crystal, space group, theory, electron effective mass m* [m0]
C16Ga13BrOSe, Cc, ML-r2SCAN+rVV10, 0.57
Ca3Mg3Ga4P8 (calcium magnesium gallium phosphide), #15, ML-r2SCAN+rVV10, 0.53
CuCoSnS4, R3m, ML-DFT-r2SCAN, 0.65
Na4Li3Ti3Ni2W6O22, P-1, ML-r2SCAN+U, 7.5
Hf7ScV2O20 (hafnium scandium vanadium oxide), #1, ML-DFT-r2SCAN, 15.4
Ca(AsF6)(BF4), Pnma, ML-DFT-r2SCAN, 1.24
Li2FeF4 (lithium iron fluoride), #87, ML-r2SCAN+U, 2.57
Rb3KTl2Cl6 (rubidium potassium thallium chloride), #12, ML-r2SCAN+rVV10, 0.68
La2Gd4O9, Pm, ML-DFT-r2SCAN, 1.21
TbO(NO3), #113, ML-r2SCAN+rVV10, 4.4
Pd3B7O13Cl, #161, ML-r2SCAN+U, 12.8
Rb3ErV2O8 (rubidium erbium vanadium oxide), #164, ML-DFT-r2SCAN, 1.68
Ga2Sb9P3Ru4, P-4, ML-DFT-r2SCAN, 0.53
Na-Zn-Sn compound Na2ZnSn5, #5, ML-DFT-r2SCAN, 0.214
Mn2IBrCl2, R3m, ML-r2SCAN+U+rVV10, 1.92
Cs2Ag2PuSe4 (cesium silver plutonium selenide), #12, ML-r2SCAN+rVV10, 8.5